Estimated by a model fitted to DFT

rhombohedral PdCoO2(01-12)/cubic ErMg(110) interface by surrogate r²SCAN+rVV10 → work of separation 3.92 J/m²
tetragonal TiAl3(001)/tetragonal NbPd3(001) interface by surrogate r²SCAN+rVV10 → work of separation 5.28 J/m²
cubic SrPd2(111)/hexagonal La(0001) interface by surrogate r²SCAN+rVV10 → work of separation 2.25 J/m²
rhombohedral ScCl3(0001)/rhombohedral Ba2BiSbO6(0001) interface by surrogate r²SCAN+rVV10 → work of separation 0.27 J/m²
hexagonal YSi2(10-10)/tetragonal SnO2(101) interface by surrogate r²SCAN+rVV10 (remark: this method failed a lab check: work of separation) → work of separation 2.21 J/m²
cubic InTe(110)/cubic Ti3InN(100) interface by surrogate r²SCAN+rVV10 → work of separation 1.96 J/m²
P63/mmc Re(10-10) on P21212 Pd7Se4(010) by surrogate r²SCAN+rVV10 → work of separation 3.23 J/m²
orthorhombic NiB(010)/rhombohedral RbLaSe2(10-14) interface by surrogate r²SCAN+rVV10 (remark: this method failed a lab check: work of separation) → work of separation 0.73 J/m²
cubic Y2C3(100)/orthorhombic ZrSi(010) interface by surrogate r²SCAN+rVV10 → work of separation 1.84 J/m²
cubic CoAl(111)/tetragonal Sn(110) interface by surrogate r²SCAN+rVV10 → work of separation 3.49 J/m²
cubic LuMg(100)/monoclinic Ga2O3(100) interface by surrogate r²SCAN+rVV10 (remark: this method failed a lab check: work of separation) → work of separation 2.72 J/m²
cubic Na(110)/cubic C(100) interface by surrogate r²SCAN+rVV10 (remark: this method failed a lab check: work of separation) → work of separation 1.48 J/m²
tetragonal FePt(001)/cubic TaN(100) interface by surrogate r²SCAN+rVV10 → work of separation 3.39 J/m²
orthorhombic Mo2C(101)/cubic Pt(110) interface by surrogate r²SCAN+rVV10 → work of separation 5.03 J/m²
cubic CoSi2(110)/cubic LaRu2(100) interface by surrogate r²SCAN+rVV10 → work of separation 3.55 J/m²
Pm-3m TaIr3(111) on R-3c Cr2O3(01-12) by surrogate r²SCAN+rVV10 (remark: this method failed a lab check: work of separation) → work of separation 2.71 J/m²
Pm-3m PrCd(110) on Fd-3m LaRu2(110) by surrogate r²SCAN+rVV10 → work of separation 3.23 J/m²
tetragonal In(101)/tetragonal BaTe3(100) interface by surrogate r²SCAN+rVV10 (remark: this method failed a lab check: work of separation) → work of separation 0.93 J/m²
cubic Ir2P(110)/rhombohedral TiNb3O6(10-11) interface by surrogate r²SCAN+rVV10 (remark: this method failed a lab check: work of separation) → work of separation 1.37 J/m²
Pm-3m YbHg(100) on P42/n Zr3Si(100) by surrogate r²SCAN+rVV10 → work of separation 2.43 J/m²
cubic CaO(100)/rhombohedral RbHoO2(10-11) interface by surrogate r²SCAN+rVV10 → work of separation 0.42 J/m²
rhombohedral Pt3Te4(0001)/cubic PtAl(110) interface by surrogate r²SCAN+rVV10 → work of separation 1.38 J/m²
Sr(001) on MoB2(10−14) (rhombohedral MoB2 structure) by surrogate r²SCAN+rVV10 (remark: this method has passed no lab check, and failed one on pairs that react) → work of separation 2.17 J/m²
cubic HfW2(111)/cubic Li3Sb(111) interface by surrogate r²SCAN+rVV10 (remark: this method failed a lab check: work of separation) → work of separation 2 J/m²